Surrogate-model predictions

Within ML-estimated r²SCAN+rVV10, Li(110)/Ta-terminated TaN(0001) (tungsten carbide structure) (remark: this method has passed no lab check, and failed one on pairs that react) is found to have a work of separation (WoS) of 2.66 J/m². an orthorhombic VB(001)/MAX-phase Ti2GaN(0001) junction was studied in ML-estimated r²SCAN+rVV10, where its work of interfacial separation equals 5.09 J/m².